Machine-learning estimates, not calculations

We ran surrogate r²SCAN+rVV10 on cubic HoTl (100) covered by tetragonal Mo2B (001) and found that its interfacial work of separation is 4.12 J m⁻². When Pa-3 CuS2(100) on Pa-3 PdAs2(110) is calculated with surrogate r²SCAN+rVV10, the interfacial work of separation is 0.88 J m⁻². We ran surrogate r²SCAN+rVV10 on P42/mnm MgTa2O6(101) on P21 Te2O5(001) and found that its interfacial work of separation is 1.19 J m⁻². We ran surrogate r²SCAN+rVV10 on orthorhombic Ca2Ge (001) covered by rhombohedral MoB2 (10-14) (remark: this method failed a lab check: work of separation) and found that its interfacial work of separation is 2.36 J m⁻². When hexagonal YCuO2 (11-20) covered by rhombohedral Ni3Se2 (10-11) is calculated with surrogate r²SCAN+rVV10 (remark: this method failed a lab check: work of separation), the interfacial work of separation is 0.9 J m⁻². When tetragonal MgSiAs2 (110) covered by cubic ScPt (110) is calculated with surrogate r²SCAN+rVV10 (remark: this method failed a lab check: work of separation), the interfacial work of separation is 1.65 J m⁻². When Pnma LaInO3(100) on P-4m2 InGaAs2(100) [zincblende (110)] is calculated with surrogate r²SCAN+rVV10, the interfacial work of separation is 1.31 J m⁻². When P4/mmm Sr2Nb5O9(001) on Pm-3m NbO(100) is calculated with surrogate r²SCAN+rVV10, the interfacial work of separation is 4 J m⁻². We ran surrogate r²SCAN+rVV10 on cubic LaMg (100) covered by tetragonal ZrSiSe (001) and found that its interfacial work of separation is 1.61 J m⁻². When monoclinic MoO2 (10-1) covered by tetragonal Ta5Ge3 (101) is calculated with surrogate r²SCAN+rVV10, the interfacial work of separation is 3.08 J m⁻². We ran surrogate r²SCAN+rVV10 on tetragonal LaOF (001) covered by orthorhombic CsPbBr3 (010) and found that its interfacial work of separation is 0.72 J m⁻². When orthorhombic Ca3GeO (011) covered by trigonal HfTe2 (0001) is calculated with surrogate r²SCAN+rVV10 (remark: this method failed a lab check: work of separation), the interfacial work of separation is 0.8 J m⁻². We ran surrogate r²SCAN+rVV10 on P6/mmm NbAu2(10-10) on I222 Ag2BaSnS4(010) (remark: this method failed a lab check: work of separation) and found that its interfacial work of separation is 2.28 J m⁻². When P4/nmm LaCuOSe(101) on Fm-3m CaS(100) is calculated with surrogate r²SCAN+rVV10, the interfacial work of separation is 0.8 J m⁻². We ran surrogate r²SCAN+rVV10 on TiSi2 (010) [Fddd] covered by cubic Ac (110) and found that its interfacial work of separation is 2.3 J m⁻². We ran surrogate r²SCAN+rVV10 on a K (110)/NiGe (011) (MnP structure) stack (remark: this method has passed no lab check, and failed one on pairs that react) and found that its interfacial work of separation is 1.23 J m⁻². We ran surrogate r²SCAN+rVV10 on P-62m Pd2Si(11-21) on C2/c Pd5B2(100) and found that its interfacial work of separation is 2.97 J m⁻². We ran surrogate r²SCAN+rVV10 on tetragonal SnO2 (101) covered by cubic C (111) and found that its interfacial work of separation is 4.3 J m⁻². We ran surrogate r²SCAN+rVV10 on orthorhombic Ca3Ti2O7 (100) covered by cubic LaSn3 (100) (remark: this method failed a lab check: work of separation) and found that its interfacial work of separation is 0.87 J m⁻². We ran surrogate r²SCAN+rVV10 on I-42d CuInS2(101) on F-43m AlAs(110) and found that its interfacial work of separation is 0.93 J m⁻². When P63/mmc Ti(10-11) on Fm-3m K2PtCl6(111) is calculated with surrogate r²SCAN+rVV10 (remark: this method failed a lab check: work of separation), the interfacial work of separation is 2.26 J m⁻². When cubic CsBr (110) covered by cubic NbN (100) is calculated with surrogate r²SCAN+rVV10 (remark: this method failed a lab check: work of separation), the interfacial work of separation is 0.46 J m⁻². When tetragonal YB4 (110) covered by cubic ThP (100) is calculated with surrogate r²SCAN+rVV10, the interfacial work of separation is 2.17 J m⁻². When Fdd2 Y3Ge5(001) on Pm-3m BaNbO3(100) is calculated with surrogate r²SCAN+rVV10, the interfacial work of separation is 1.86 J m⁻².